Neural-network predictions for materials that may not exist (not simulated directly):

With ML-r2SCAN+rVV10, we obtain for V(110) on Pt2Si(112) (ThH2 structure) (remark: this method failed a lab check) an adhesion work (no more than twice the surface energy of the metal) of 4.61 J m⁻².
Calculations on CoAl(110) deposited on Mo-terminated MoC(0001) (tungsten carbide type) with ML-r2SCAN+rVV10 (remark: this method failed a lab check) yield an adhesion work (no more than twice the surface energy of the metal) of 4.69 J m⁻².
With ML-r2SCAN+rVV10, we obtain for Sb(0001) on ScPO4(100) (zircon structure) (remark: this method failed a lab check) an adhesion work (no more than twice the surface energy of the metal) of 0.279 J m⁻².
Calculations on Cr(110) deposited on CdF2(111) (fluorite type) with ML-r2SCAN+rVV10 (remark: this method failed a lab check) yield an adhesion work (no more than twice the surface energy of the metal) of 1.53 J m⁻².
With ML-r2SCAN+rVV10, we obtain for Os(0001) deposited on Y2O3(110) (bixbyite type) (remark: this method failed a lab check) an adhesion work (no more than twice the surface energy of the metal) of 1.40 J m⁻².
With ML-r2SCAN+rVV10, we obtain for CuAu(101) deposited on AlF3(11−20) (rhombohedral trifluoride type) (remark: this method failed a lab check) an adhesion work (no more than twice the surface energy of the metal) of 0.276 J m⁻².
Calculations on Cu(111) deposited on Si-terminated RuSi(111) (caesium chloride type) with ML-r2SCAN+rVV10 (remark: this method failed a lab check) yield an adhesion work (no more than twice the surface energy of the metal) of 2.94 J m⁻².
With ML-r2SCAN+rVV10, we obtain for Mo(110) deposited on W2B(101) (CuAl2 type) (remark: this method failed a lab check) an adhesion work (no more than twice the surface energy of the metal) of 5.5 J m⁻².